Output of a DFT surrogate for known or invented materials (not first-principles results).

When Ba(ClO2)2·H2O [P65] is calculated with ML-DFT-r2SCAN, the predicted VBM–CBM gap is 5.44 eV. We ran ML-DFT-r2SCAN on LaMg3P3 [R-3] and found that its electron effective mass m* is 0.64 m_e. When the point defect Na_Ba in Ba2Sn [Pnma] is calculated with ML-r2SCAN with HSE06 band edges (remark: further charges may be stable), the ε(−/0) − Ev is 0.00 eV. We ran ML-DFT-r2SCAN on Ir and Zr on each other's sites in Zr3Ir4 [R-3] (charge: 0) and found that its formation energy of a close antisite pair is 2.02 eV. When KCuF5 [Pnna] is calculated with ML-DFT-r2SCAN, the hole effective mass is 1.67 m_e. We ran ML-r2SCAN+rVV10 on bilayer ZrTiTe4 (remark: this method failed a lab check) and found that its work of adhesion is 0.343 J/m2. When LiSb2F7 [Pnma] is calculated with ML-DFT-HSE06, the predicted VBM–CBM gap is 5.84 eV. When UBiGe2 [Immm] is calculated with ML-DFT-r2SCAN, the formation energy is -0.26 eV atom⁻¹. We ran ML-DFT-r2SCAN on FeZrMo15Se31 [P1] and found that its bulk elastic modulus is 38.1 GPa. We ran ML-r2SCAN+rVV10 on an Y5Ge3(0001)/AlPO4(0001) stack (remark: this method failed a lab check) and found that its interfacial work of separation is 3.04 J/m2. We ran ML-r2SCAN with HSE06 band edges on NbGe2 on c-BN(001) (remark: this method failed a lab check) and found that its barrier height ΦBn is 3.18 eV. When a (10-2)-oriented surface of Cr6TeSe2 [P2_1/c] is calculated with ML-DFT-r2SCAN, the E_vac − EF is 4.03 eV.